Neural-network predictions for known or invented materials (not simulated directly).

Calculations on CuKNd2S4 [#63] (temperature: 300) with ML-r²SCAN yield a mean κ_lat at 300 K with no phonon–isotope scattering (r2SCAN phonon BTE) of 2.2 W/(m·K).

Calculations on AlS8Zr4 [#115] with ML-HSE yield an estimated band-gap energy of 0.0 eV.

With ML-r²SCAN+rVV10, we obtain for Ag(111) on top of SrO-terminated SrTiO3(001) (remark: this method failed a lab check) an ideal work of separation of 0.7 J m⁻².

Calculations on the Ge(110)/AuCu3 interface with ML-r²SCAN with HSE06 band edges (remark: this method failed a lab check) yield an Ec − EF at the interface of 0.6 eV.